Surrogate-model predictions

4H-SiC, Te_C-H_i complex by surrogate HSE06 (remark: shallow levels aren't counted) => +3/+1 transition level relative to the CBM (downward) 2.51 eV
YOF, interstitial Ru atoms carrying total charge +3, rhombohedral by ML-predicted r2SCAN => hopping barrier for long-range diffusion 2.55 eV
zinc-blende ZnTe, complex of As in place of one Zn atom and interstitial H by estimated HSE06 => binding energy for As_Zn(-1) + H_i(+1) → As_Zn–H_i(0) 1.23 eV
InGaZnO4 (P2/m), B_Ga-O_In pair, an ordered alloy by ML-HSE06 => association energy for B_Ga(0) + O_In(+1) → B_Ga–O_In(+1) 0.45 eV
zinc-blende BAs, Si on the As site beside a Sc atom occupying a B site by ML-HSE06 => binding energy, neutral complex from neutral partners 0.19 eV
2H-MoS2 (P63/mmc), substitutional Sr on the Mo site directly beside substitutional Al on the Mo site by ML-predicted HSE06 => complex binding energy for total charge 0 1.35 eV
HfZrO4 (Pc), lanthanum atom occupying a hafnium site next to sodium on the hafnium site, an ordered alloy by ML-HSE06 => binding energy evaluated at mid-gap -0.34 eV
c-BN, Hf_B-Sb_B complex by ML-predicted HSE06 => stabilization energy of the pair in Hf_B(+1) + Sb_B(+2) → Hf_B–Sb_B(+3) -1.29 eV
monoclinic HfO2, Hf vacancy beside Mo replacing a Hf atom by ML-estimated HSE06 (remark: shallow levels aren't counted) => transition level above valence band (-4/-5) 5.49 eV
ZrO2, Ta_Zr + V_Zr complex with charge -3, tetragonal by ML-r2SCAN => diffusion barrier 3.48 eV
hexagonal La2O3, Ba_La-V_O pair by ML-predicted HSE06 => binding energy of the pair in charge state 0 0.29 eV
wurtzite BeO, nearest-neighbor pair of a Be vacancy and As substituting for O by ML-estimated HSE06 => charge-conserving binding energy for As_O(+2) + v_Be(0) → As_O–v_Be(+2) 6.25 eV